Surrogate-model predictions

With surrogate HSE06, we obtain for Fe on the Hf site paired with a Sc_Hf substitution in monoclinic HfO2 (P21/c) a pair binding energy for a Fermi level at mid-gap of -0.17 eV.

Calculations on the Ag_Si substitutional defect immediately neighbouring one Ag atom in place of a host Si atom in diamond cubic Si (Fd-3m) with ML-predicted HSE06 yield a defect-pair binding energy for Ag_Si(0) + Ag_Si(0) → Ag_Si–Ag_Si(0) of 1.71 eV.

Calculations on N at a C site paired with Sb replacing a Si atom in 4H-SiC with surrogate HSE06 yield an association energy for N_C(+1) + Sb_Si(+1) + 2 e⁻ → N_C–Sb_Si(0) of 1.23 eV.

Calculations on a complex of lutetium substituting for gallium and a V_O vacancy in crystalline InGaZnO4, with Ga and Zn ordered in rows with ML-predicted HSE06 yield a binding energy of the complex formed via Lu_Ga(0) + v_O(0) → Lu_Ga–v_O(0) of -0.03 eV.

Calculations on the Be_Al-Zr_Al complex in corundum (Al2O3) with surrogate HSE06 yield a pair binding energy for a Fermi level at the conduction band's bottom of -0.04 eV.

Calculations on the nearest-neighbour configuration of interstitial Li and the O_Zn substitutional defect in wurtzite ZnO with surrogate HSE06 yield an energy lowering upon pairing, O_Zn(+2) + Li_i(+1) → O_Zn–Li_i(+3) of -0.36 eV.

With ML-HSE06, we obtain for a nearest-neighbor pair of a Ni interstitial and a C_N substitution in wurtzite AlN a binding energy (positive if they attract) (Fermi level at mid-gap) of 1.19 eV.

With surrogate HSE06, we obtain for the C-on-O substitution and the Be interstitial side by side in beta-Ga2O3 (C2/m) a pair binding energy (C_O(+4) + Be_i(+2) → C_O–Be_i(+6)) of -2.06 eV.